Estimates, from a fitted model

For each compound: ML-estimated high-frequency relative permittivity; ML-estimated enthalpy of formation ΔH_f [eV/atom]
CoHgI2Cl: 5.1 -0.49
Sn0.6Hg0.4I2: 6.4 -0.42
Tm2CuO4 [I4/mmm, No. 139]: 5.6 -3.06
CsInMo2O8: 3.1 -2.06
Eu1.96Sm0.04O3 [Ia-3]: 4.0 -3.47
Cd0.95Zn0.05P2: 8 -0.21
K3BiBr6: 3.4 -1.47
Cs2Li4Mg3Cl12: 2.6 -2.24
MoI6: 9 -0.17
Ba2La2O5 [C2/c, No. 15]: 4.0 -3.33
Ba0.99Sr0.01Fe0.89F4: 2.2 -3.37
BaNd2Sc2O7: 4.3 -3.76
PbZr0.34Ti0.66O3: 5.8 -2.58
GaCoSeO6: 4.0 -1.31
Zn0.29Co0.71S: 8 -0.63
Cd0.92Pb0.08Se: 6.5 -0.68